| Formula | Space group | Theory | Predicted least direct gap [eV] |
|---|---|---|---|
| Tl₂Ca₃Te₄ | P3̄m1 | ML-r2SCAN+rVV10 | 1.73 |